A machine-learned model estimated all of the following values to approximate the stated functional; they are not calculations or measurements. Some random noise has been added.

The value we adopt for the surrogate DFT-r2SCAN segregation energy (final minus initial energy as the dopant leaves the semiconductor interior for the best interface site) of the B_Si substitutional defect at the boundary between Si (100) and a film of Ti2N (relaxed from COD 1100031) (remark: an idealized interface) is -1.0 eV.
For the dopant segregation energy (positive if the dopant prefers the semiconductor interior to every interface site) of an interstitial Cr atom at the SiGe (110) face beneath a layer of Pd (remark: an idealized interface), surrogate DFT-r2SCAN yields about -2.66 eV.
Turning to carbon substituting for tellurium neighboring palladium at an interstitial site in cubic cadmium telluride, the surrogate DFT-HSE06 binding energy for neutral pair from neutral constituents (positive if bound) amounts to 1.73 eV.
Going by surrogate DFT-HSE06, the association energy (neutral defects, energy cost of separating the pair) for Cu on Ge's site next to interstitial Hf in zinc-blende SiGe (F-43m, an ordered alloy) should be 2.38 eV.
The value we adopt for the surrogate DFT-HSE06 binding energy E<sub>b</sub> for neutral pair from neutral constituents (positive means attraction) of a pair made of a Cu-on-Si substitution and a Mn-on-Si substitution (CuSi–MnSi) in zircon-type hafnium silicate is 1.3 eV.
Our surrogate DFT-r2SCAN estimate of the segregation energy (dopant energy at the best interface site minus that inside the semiconductor) for an extra Li atom between lattice sites sitting between the ZrSi2 film and the Si (110) surface (remark: an idealized interface) is -0.9 eV.
The surrogate DFT-HSE06 data give the binding energy (positive if they attract) (between neutral defects) for the Hf_Si–Zn_Si center in zincblende SiGe (F-43m, an ordered alloy) as about 0.58 eV.
Next is the N3BiV complex in diamond cubic silicon (Fd-3m), where surrogate DFT-HSE06 puts the total neutral-cluster binding energy at 9.71 eV.
For S(O)–B(i) in beta-Ga2O3, surrogate DFT-HSE06 gives the binding energy (positive if they attract) (between neutral defects) as -0.30 eV.
